A (100) slab of Cr32N3 (P2/m) was studied in ML-DFT-LDA, where its work function equals 4.88 eV.

Within ML-r2SCAN meta-GGA, Ni3P6Pt5Rh5Au3 (I41md) is found to have a bulk modulus B of 211 GPa.

Within ML-r2SCAN meta-GGA, a (111) slab of Sr5Ge2N6 (C2/c) is found to have a surface energy σ of 0.86 J/m^2.

Sr8AuSb5 (I-4) was studied in ML-r2SCAN+rVV10, where its hole mass equals 1.08 m0.

Within ML-HSE06 hybrid DFT, amorphous Y34Ge32Al27Ti7 oxide (remark: a learned potential made the glass) is found to have a predicted band gap (tail states included) of 4.91 eV.

A (011) slab of Re2Ni2Sn3 (Pnma) was studied in ML-r2SCAN meta-GGA, where its surface energy σ equals 1.20 J/m^2.

A (110) slab of Sr4SnAs4 (P-43n) was studied in ML-r2SCAN+rVV10, where its valence band maximum below the vacuum level equals 3.23 eV.

Within ML-r2SCAN+rVV10, bilayer SnSe (remark: this method failed a lab check) is found to have a W_sep of 0.494 J/m^2.

Within ML-r2SCAN meta-GGA, a dilute Cu impurity in Mn (P63/mmc) is found to have a heat of solution ΔH_sol from the pure element of -0.01 eV.

Within ML-r2SCAN+rVV10, a-In0.25Ba0.18Sb0.4Se0.17 (remark: a learned potential made the glass) is found to have an elastic modulus of 33.2 GPa.

Within ML-HSE06 hybrid DFT, PdCrO4 (Pmn21) is found to have a predicted energy band gap of 1.59 eV.

A pair of Ag_Si and Si_Ag antisite defects in SrAg2Si2 (I4/mmm) (charge: 0) was studied in ML-r2SCAN meta-GGA, where its energy cost of swapping two nearby atoms equals 0.79 eV.